At the ML-DFT (r2SCAN) level, Cr<sub>4</sub>As<sub>3</sub> (space group P1, #1) shows a shear modulus of 50 GPa.
According to ML-DFT (r2SCAN), AlLa<sub>3</sub>As<sub>2</sub> (space group Pnma, #62) has a shear modulus of 33 GPa.
According to ML-DFT (r2SCAN), ZnFe2Pd3Sn6 (space group P2/m) has a shear modulus of 39 GPa.
According to ML-DFT (r2SCAN), Nb5Mo (space group P4/mmm) has a shear modulus of 32 GPa.
According to ML-DFT (r2SCAN), Li16Ta2ON8 (space group R-3) has a shear modulus of 67 GPa.
According to ML-DFT (PBEsol), AlCu<sub>2</sub>Bi<sub>4</sub>Te<sub>2</sub>Pt<sub>9</sub> (space group P4mm, #99) has a shear modulus of 35 GPa.
At the ML-DFT (r2SCAN) level, Rh<sub>2</sub>CoTe<sub>4</sub> (space group C2/m, #12) shows a shear modulus of 39 GPa.
At the ML-DFT (r2SCAN) level, Sn<sub>3</sub>TbO<sub>3</sub>N<sub>3</sub> (space group I2<sub>1</sub>3, #199) shows a shear modulus of 71 GPa.
According to ML-DFT (r2SCAN), ZnPt<sub>3</sub>S<sub>6</sub>O<sub>24</sub> (space group P3<sub>1</sub>12, #151) has a shear modulus of 28 GPa.
At the ML-DFT (r2SCAN) level, BiPt<sub>5</sub>Mg (space group P4/mmm, #123) shows a shear modulus of 60 GPa.
At the ML-r2SCAN+rVV10 level, Mo<sub>2</sub>Te<sub>3</sub> (space group C2/c, #15) shows a shear modulus of 34 GPa.
According to ML-DFT (r2SCAN), Pt<sub>3</sub>Sn<sub>3</sub>Tm<sub>4</sub>S<sub>9</sub> (space group P2<sub>1</sub>2<sub>1</sub>2, #18) has a shear modulus of 40 GPa.